Surrogate-model predictions

{"formula": "Pt3Sn(111) on anatase-structured TiO2(001)", "xc": "ML-estimated r2SCAN+rVV10", "remark": "this method failed a lab check: a work of adhesion's change between two substrates", "separation work [J m⁻²]": 0.89}
{"formula": "Mg(0001)/ScF3(100) stack", "xc": "ML-estimated r2SCAN+rVV10", "remark": "this method failed a lab check: work of separation", "ideal work of separation (W_sep) [J m⁻²]": 0.55}
{"formula": "ScSi(010)/LaZn(110) stack", "xc": "ML-estimated r2SCAN+rVV10", "ideal work of separation (W_sep) [J m⁻²]": 1.75}
{"formula": "Pd(001) on YB2(10−11)", "xc": "ML-estimated r2SCAN+rVV10", "remark": "this method has passed no lab check, and failed one on pairs that react", "separation work [J m⁻²]": 3.83}
{"formula": "WTe2(001)/AuI(001) stack", "xc": "ML-estimated r2SCAN+rVV10", "remark": "this method failed a lab check: work of separation", "ideal work of separation (W_sep) [J m⁻²]": 0.22}
{"formula": "YbSi2(10-11)/ZnCl2(100) stack", "xc": "ML-estimated r2SCAN+rVV10", "remark": "this method failed a lab check: work of separation", "ideal work of separation (W_sep) [J m⁻²]": 0.99}
{"formula": "Fd-3m YRh2(110) on Fddd Sc2S3(001)", "xc": "ML-estimated r2SCAN+rVV10", "remark": "this method failed a lab check: work of separation", "ideal work of separation (W_sep) [J m⁻²]": 1.94}
{"formula": "Pm-3m PdCu3(110) on Fm-3m ScB12(110)", "xc": "ML-estimated r2SCAN+rVV10", "ideal work of separation (W_sep) [J m⁻²]": 3.8}
{"formula": "Au(100)/PdCoO2(01-15) stack", "xc": "ML-estimated r2SCAN+rVV10", "ideal work of separation (W_sep) [J m⁻²]": 2.21}
{"formula": "P63/mmc NiSb(0001) on Pnma NiGe(101)", "xc": "ML-estimated r2SCAN+rVV10", "ideal work of separation (W_sep) [J m⁻²]": 3.22}
{"formula": "Hf3Ge2(110)/CsBr(110) stack", "xc": "ML-estimated r2SCAN+rVV10", "remark": "this method failed a lab check: work of separation", "ideal work of separation (W_sep) [J m⁻²]": 0.72}
{"formula": "MnPd(001)/Ta2B(001) stack", "xc": "ML-estimated r2SCAN+rVV10", "ideal work of separation (W_sep) [J m⁻²]": 4.59}